Rough figures, taken from calculations and perturbed at random

approximate HSE06 run on monoclinic HfO2, Lu occupying one Hf site and Ba on the Hf sublattice side by side finished: charge-conserving binding energy for Ba_Hf(-2) + Lu_Hf(-1) → Ba_Hf–Lu_Hf(-3) = -0.49 eV
approximate HSE06 run on α-Al2O3, substitutional N on the O sublattice paired with Zr in place of one Al atom finished: pair binding energy for a Fermi level at the conduction band's bottom = -0.86 eV
approximate HSE06 run on c-Si, boron on the silicon site paired with a C_i interstitial finished: binding energy evaluated at the conduction band's bottom = 1.08 eV
approximate HSE06 run on bixbyite In2O3 (space group Ia-3), W on In's site next to interstitial O finished: energy gain upon W_In(+3) + O_i(0) → W_In–O_i(+3) = 0.04 eV